Machine-learning estimates, not calculations

We ran ML-estimated hybrid DFT (HSE06) on interstitial Cl next to interstitial Na in 4H-SiC (P63mc) (remark: shallow levels aren't counted) and found that its (2+/0) level relative to the valence band maximum is 1.95 eV.
We ran ML-hybrid DFT (HSE06) on V_O-mediated Br_O diffusion in polar orthorhombic HfO2 (charge state -1) and found that its migration barrier is 3.22 eV.
We ran ML-hybrid DFT (HSE06) on Be on In's site next to a vacancy of In in bixbyite In2O3 (Ia-3) and found that its binding energy Eb (energy cost of separating the pair) for (Be_In–V_In)⁻ from Be_In⁻ + V_In⁰ is 0.62 eV.
We ran surrogate hybrid DFT (HSE06) on Ti migration by the interstitial mechanism in Ge (Fd-3m) (diamond-cubic, charge +3) and found that its migration barrier is 1.23 eV.
We ran surrogate hybrid DFT (HSE06) on beryllium at an interstitial site complexed with beryllium at an interstitial site (Be_i–Be_i) in α-quartz SiO2 (remark: shallow levels aren't counted) and found that its (2+/0) level relative to the valence band maximum is 5.22 eV.
When lithium at an interstitial site complexed with nitrogen at an interstitial site (Li_i–N_i) in wurtzite ZnO (P63mc, no. 186) is calculated with ML-estimated hybrid DFT (HSE06) (remark: shallow levels aren't counted), the (+/0) level relative to the valence band maximum is 1.04 eV.
We ran ML-hybrid DFT (HSE06) on an oxygen vacancy complexed with lithium at an interstitial site (V_O–Li_i) in α-Al2O3 (R-3c, no. 167) and found that its binding energy Eb (energy cost of separating the pair) for (V_O–Li_i)⁺ from V_O⁰ + Li_i⁺ is 1.02 eV.
When Mn on Ga's site next to S on N's site in wurtzite GaN (P63mc) is calculated with ML-hybrid DFT (HSE06), the binding energy Eb (energy cost of separating the pair) for (Mn_Ga–S_N)²⁺ from Mn_Ga⁺ + S_N⁺ is -0.12 eV.
When Sn on Al's site next to Ti on Al's site in wurtzite AlN (P63mc) is calculated with estimated hybrid DFT (HSE06), the binding energy Eb (energy cost of separating the pair) for neutral defects is 0.66 eV.
When P on O's site next to a vacancy of In in InGaZnO4 (P2/m) (an ordered alloy) is calculated with ML-hybrid DFT (HSE06), the binding energy Eb (energy cost of separating the pair) for (P_O–V_In)⁺ from P_O³⁺ + V_In²⁻ is 5.55 eV.
We ran ML-estimated DFT (r2SCAN) on Co_i migration in β-Ga2O3 (charge state +2) and found that its migration barrier is 0.32 eV.
When Cu migration by the interstitial mechanism in ZrO2 (P21/c) (monoclinic, charge 0) is calculated with ML-estimated hybrid DFT (HSE06), the migration barrier is 1.78 eV.
We ran surrogate hybrid DFT (HSE06) on titanium at the silicon position complexed with carbon at an interstitial site (Ti_Si–C_i) in beta-Si3N4 (P63/m, no. 176) and found that its binding energy Eb (energy cost of separating the pair) for p-type limit, EF = Ev is 0.55 eV.
We ran ML-hybrid DFT (HSE06) on antisite phosphorus on the indium sublattice complexed with cobalt at an interstitial site (P_In–Co_i) in cubic InP (F-43m, no. 216) (remark: shallow levels aren't counted) and found that its (3+/2+) level relative to the valence band maximum is 0.21 eV.
We ran surrogate hybrid DFT (HSE06) on magnesium at the gallium position complexed with titanium at the gallium position (Mg_Ga–Ti_Ga) in zinc-blende GaP and found that its binding energy Eb (energy cost of separating the pair) for (Mg_Ga–Ti_Ga)⁰ from Mg_Ga⁻ + Ti_Ga⁺ is 0.44 eV.